{"compound": "Na12Mg2ZnIn2O12", "space_group": "P1", "method": "ML-r²SCAN", "widest phononic band gap [1/cm]": 27}
{"compound": "tetragonal As4Au2Si", "space_group": "I-42m, No. 121", "method": "ML-r²SCAN+rVV10", "absorptive part of the interband relative permittivity at 2 eV": 15.6}
{"compound": "tetragonal AuNi2SbTi2", "space_group": "I-42d, No. 122", "system": "300 K", "method": "ML-r²SCAN", "polycrystalline lattice thermal conductivity (100 nm grain size) [W m-1 K-1]": 5.0}
{"compound": "Ag2B6O9F2", "space_group": "Cc", "method": "ML-r²SCAN", "predicted slope of the minimum direct gap vs. ln(V/V0) [eV]": -0.62}
{"compound": "In0.25Ga0.75As0.6875Sb0.3125/In0.625Ga0.375As0.4375Sb0.5625 on AlAs(110)", "method": "ML-HSE06 with spin–orbit coupling", "predicted band gap of the first layer [eV]": 0.58}
{"compound": "tetragonal Cr2CuMg8Ti", "space_group": "I4/mmm, No. 139", "method": "ML-r²SCAN", "absorptive part of the interband relative permittivity at 3 eV": 11.6}
{"compound": "monoclinic MnO10Sb2V2", "space_group": "P21/c, No. 14", "method": "ML-r²SCAN+U shifted to the HSE06 gap", "Abbe number (νd)": 13.7}
{"compound": "orthorhombic Co5Hf2Ta", "space_group": "Pbam, No. 55", "method": "ML-r²SCAN", "cohesion energy [eV/atom]": 5.76}
{"compound": "triclinic NiO3Sc", "space_group": "P-1, No. 2", "method": "ML-r²SCAN+U", "elastic stiffness constant C11 [GPa]": 318}
{"compound": "Si4Ni6Pd18Ru3W", "space_group": "P4/mmm", "method": "ML-r²SCAN", "saturation magnetization [T]": 0.147}
{"compound": "cubic GaN(110) grown on GaAs(111)A, fit 2", "method": "ML-r²SCAN+rVV10 with HSE06 band edges", "CBO (film − the substrate) [eV]": 0.06}
{"compound": "monoclinic AuBa2SbZn", "space_group": "P21/m, No. 11", "method": "ML-r²SCAN", "absorptive part of the interband relative permittivity at 1 eV": 11.7}
{"compound": "Li4SiO4", "space_group": "P-1", "method": "ML-r²SCAN", "polaronic electron mass [m0]": 0.94}
{"compound": "tetragonal BaCa2Lu9", "space_group": "P4/mmm, No. 123", "method": "ML-r²SCAN", "solar absorptance αs (opaque) [%]": 43.1}
{"compound": "Fe6Ge4Pt3W6N12", "space_group": "P4/mmm", "method": "ML-r²SCAN", "absorptive part of the interband relative permittivity at 2 eV": 19.3}
{"compound": "hexagonal AcMo5TbZn5", "space_group": "P6/mmm, No. 191", "method": "ML-r²SCAN", "highest plasma frequency ωp in any direction [eV]": 4.13}
{"compound": "cubic Co4LaO12Ti3", "space_group": "Im-3, No. 204", "method": "ML-r²SCAN+U", "vibrational free energy F_vib at T = 298 K [meV/atom]": 44}
{"compound": "orthorhombic AuTe2Y", "space_group": "Pmn21, No. 31", "method": "ML-r²SCAN+rVV10", "vibrational free energy F_vib at T = 1000 K [meV/atom]": -554}
{"compound": "tetragonal CsGdNaO5Ta", "space_group": "P4/nmm, No. 129", "method": "ML-r²SCAN shifted to the HSE06 gap", "direct optical absorption onset E_onset at 1 μm⁻¹ [eV]": 5.74}
{"compound": "Pm-3m Pd3Sn(100) on P21/m ZrSe3(001)", "method": "ML-r²SCAN+rVV10", "interface dipole Δ [eV]": -0.08}
{"compound": "orthorhombic C8H5NO", "space_group": "Ibam, No. 72", "method": "ML-r²SCAN", "cV(298 K) [J/(g K)]": 1.06}
{"compound": "tetragonal Mn3TaTi4", "space_group": "I4/mmm, No. 139", "method": "ML-r²SCAN", "⟨ε2^inter⟩ (800–2500 nm)": 34.3}
{"compound": "trigonal Cl6CsGeIn", "space_group": "P312, No. 149", "method": "ML-r²SCAN+rVV10", "electron effective mass along [001] [m0]": 1.37}
{"compound": "amorphous Fe83Ta17 oxide", "method": "ML-r²SCAN with HSE06's shift", "remark": "a learned potential made the glass; this method failed a lab check", "n at 633 nm": 2.113}
{"compound": "monoclinic Al4N2S2Se", "space_group": "C2/m, No. 12", "method": "ML-r²SCAN", "frequency of the uppermost LO branch as q → 0 [1/cm]": 877}
{"compound": "In2Ga2Si3O12", "space_group": "P1", "method": "ML-r²SCAN", "sum of infrared (IR) band intensities [km/mol]": 13448}
{"compound": "Sr5SiO4(AsO4)2", "space_group": "P212121", "method": "ML-r²SCAN", "energy separation ΔE to the next valence band [eV]": 0.000}
{"compound": "monoclinic HgNiO4P", "space_group": "C2/m, No. 12", "method": "ML-r²SCAN shifted to the HSE06 gap", "optical absorption coefficient for vertical transitions at a wavelength of 589 nm [per μm]": 0.0}
{"compound": "monoclinic AsS4Sb", "space_group": "P21/m, No. 11", "method": "ML-r²SCAN with spin–orbit coupling", "valence-band spin splitting [meV]": 0.00}
{"compound": "MgRhAl", "space_group": "P-62m", "method": "ML-r²SCAN", "atomization energy per atom with SOC [eV/atom]": 4.13}
{"compound": "Pd2Ag3Li", "space_group": "Fddd", "method": "ML-r²SCAN", "quasi-static Q_LSPR (−ε1/ε2) at 633 nm": 0.50}
{"compound": "monoclinic BaLi2Se4Si", "space_group": "C2/m, No. 12", "system": "300 K", "method": "ML-r²SCAN", "CV [MJ/(m³ K)]": 1.49}